Machine-learning estimates, not calculations

Crystal, Method, Remark, Work of separation W_sep [J/m²]
Al(111) on Pb-ended PbTiO3(100) (tetragonal perovskite structure), estimated r2SCAN+rVV10, this method failed a lab check: a work of adhesion's change between two substrates, 0.72
Fm-3m LaTe(100) on P-3m1 SrMg2N2(0001), estimated r2SCAN+rVV10, this method failed a lab check: work of separation, 0.87